Estimates, from a fitted model

Columns: ML-estimated band gap [electron volts]; ML-estimated thermal conductivity [W/(m K)]; ML-estimated formation enthalpy [eV atom⁻¹]; ML-estimated volume per atom [Å³]; ML-estimated linear thermal expansion coefficient [10⁻⁶/K]
EuS3: 1.52 2.49 -1.4 21.8 14.4
NbO0.89I0.2N0.8: 1.33 6.3 -1.8 14.21 7.9
Sm2GeO4: 3.50 1.95 -3.1 15.40 8.6
CdSe0.04S0.96: 2.36 7.9 -0.78 25.1 3.8
ErGdS3: 2.19 1.27 -2.3 22.4 11.3
Sr0.94Ir0.06O2 (P4_2/mnm, #136): 1.79 2.78 -2.2 14.61 17.4
LaBi2S4I: 1.31 0.59 -1.0 27.2 16.5
In2Hg4Te7: 0.64 0.69 -0.26 33.3 7.8